# Neural-network predictions for materials that may not exist

When H16C26N5O7F11 (P21) is calculated with ML-r2SCAN + spin-orbit coupling, the VB spin splitting is 0.01 meV. We ran ML-r2SCAN + spin-orbit coupling on NaScH2As2O8 (C2/c) and found that its VB spin splitting is 0.00 meV. When ClF2Na3 (Immm, No. 71) is calculated with ML-r2SCAN + spin-orbit coupling, the VB spin splitting is 0.00 meV. We ran ML-r2SCAN + spin-orbit coupling on NaO6PaW (Imma, No. 74) and found that its VB spin splitting is 0.00 meV. When AgAs4BC4 (P-43m, No. 215) is calculated with ML-r2SCAN + spin-orbit coupling, the VB spin splitting is 0.18 meV. We ran ML-r2SCAN + spin-orbit coupling on Sr3InCl3F6 (Amm2) and found that its VB spin splitting is 0.16 meV. When RbGa3Sb3Br17 (Pm) is calculated with ML-r2SCAN + spin-orbit coupling, the VB spin splitting is 18.67 meV. We ran ML-r2SCAN + spin-orbit coupling on C6H6Nb2O (P21/c, No. 14) and found that its VB spin splitting is 0.00 meV. When Hf2O7Sc2 (C2/m, No. 12) is calculated with ML-r2SCAN + spin-orbit coupling, the VB spin splitting is 0.01 meV. We ran ML-r2SCAN + spin-orbit coupling on Rb3Sc(PO4)2 (Pm) and found that its VB spin splitting is 0.04 meV. We ran ML-r2SCAN + spin-orbit coupling on CuH3K2 (P63/mmc, No. 194) and found that its VB spin splitting is 0.00 meV. We ran ML-r2SCAN + spin-orbit coupling on ZnIrSbO6 (P42nm) and found that its VB spin splitting is 7.04 meV.